Rough figures, taken from calculations and perturbed at random.

The approximate HSE06 + spin-orbit coupling functional places the segregation energy from the bulk for Sn for Si in plane 1 (site 1, with 3 Ti and 3 Si as neighbours) at a contact of amorphous Ti0.50Si0.50 on Si, sample 7 at -0.4 eV.
Our approximate HSE06 + spin-orbit coupling estimate of the segregation energy from the bulk for Sn for Si in plane 1 (site 2, with 2 Mo and 3 Si as neighbours) at a contact of amorphous Mo0.33Si0.67 on Si, sample 1 is -0.85 eV.
Method: approximate r2SCAN (VASP, relaxed, spin orbit: False); property: segregation energy from the bulk; structure: Sb for Ge in plane 2 (site 3, with 1 Ge and 3 Si as neighbours) at a contact of amorphous Ti0.50(Si,Ge)0.50 on Si0.5Ge0.5, sample 11; value: -0.95 eV.
Approximate r2SCAN (VASP, relaxed, k points: 4) segregation energy from the bulk for substitutional P on Si site 3 (3 Y and 3 Si neighbors) in the film of the amorphous Y<sub>0.33</sub>Si<sub>0.67</sub>/Si contact (sample 4): about -1.4 eV.
Within the approximate HSE06 (VASP, unrelaxed, k points: 2) approximation, the segregation energy from the bulk for C for Ge in the film (site 3, with 5 Ti, 1 Ge and 1 Si as neighbours) at a contact of amorphous Ti0.50(Si,Ge)0.50 on Si0.5Ge0.5, sample 13 takes the value about -0.09 eV.
The table lists the approximate r2SCAN (VASP, relaxed) segregation energy from the bulk for silicon contacted by amorphous Ni<sub>0.50</sub>Si<sub>0.50</sub> (sample 3) with Sb in place of Si at site 1 of plane 3 (4 neighboring Si atoms) as -0.59 eV.
With approximate r2SCAN (Ansatz, on VASP's structure, cells: 2), the segregation energy from the bulk for substitutional Se on Ge site 3 of plane 5, with 1 Ge and 3 Si nearest neighbors, in sample 4 of an amorphous Ti<sub>0.33</sub>(Si,Ge)0.67 contact to Si<sub>0.5</sub>Ge<sub>0.5</sub> is -0.4 eV.
The segregation energy from the bulk that approximate HSE06 + spin-orbit coupling assigns to As for Ge in the film (site 5, with 5 Ti, 1 Ge and 1 Si as neighbours) at a contact of amorphous Ti0.33(Si,Ge)0.67 on Si0.5Ge0.5, sample 2 is about -1.27 eV.
Modelling B in a void of the film (site 2, with no as neighbours) at a contact of amorphous Ti0.50(Si,Ge)0.50 on Si0.5Ge0.5, sample 3 with approximate r2SCAN (Ansatz, unrelaxed), one finds that the segregation energy from the bulk is 0.95 eV.
